ML-r2SCAN with spin–orbit coupling predicts that Rb2Mg5As2P2O16 (P-1) has a valence spin splitting coefficient α of 0.0000 eV Å.
ML-r2SCAN meta-GGA predicts that Ga2MgSi2O8 (C2/c, no. 15) has an electron polaron binding of 152 meV.
ML-r2SCAN meta-GGA gives Au12Cu4Ga6AlLa3 (P4mm, no. 99) an interband ε2 (0.5 eV) of 99.
ML-r2SCAN meta-GGA gives Al5Ta4 (I4/mmm, no. 139) an interband ε2 (5 eV) of 11.6.
ML-r2SCAN+rVV10 gives ZnAl2Te2S2 (P1) (at 300 K) a lattice thermal diffusivity of 5.7 mm²/s.
ML-r2SCAN meta-GGA gives BiLaS2 (P4/mmm, no. 123) a states at the Fermi level of 0.291 per eV per atom.
ML-r2SCAN meta-GGA gives CdB2S6 (Cmce) a widest phonon gap of 123 cm-1.
ML-r2SCAN meta-GGA gives Rh2ScB3 (Cmcm, no. 63) a density of 7.28 g/cm³.
ML-r2SCAN+rVV10 and r2SCAN gives NbCu3O2As2 (Cmm2, no. 35) an elastic constant (C11) of 139 GPa.
ML-r2SCAN meta-GGA predicts that Rh6PdMg (P4/mmm, no. 123) has a volume of 13.9 Å³ per atom.
ML-r2SCAN meta-GGA predicts that In4ZnAg3Sr2 (P-4m2, no. 115) has an interband ε2 (3 eV) of 7.02.
ML-r2SCAN+U predicts that Co2TeO3 (C2/c) (at 300 K) has a four phonon percent of heat carrying phonons scattering of 7.6.